Rough figures, taken from calculations and perturbed at random

We ran approximate HSE06 on a complex of one Ti atom in place of a host Hf atom and S at a site normally held by O at nearest-neighbour separation in monoclinic HfO2 and found that its binding energy for S_O(+4) + Ti_Hf(0) → S_O–Ti_Hf(+4) is 1.73 eV.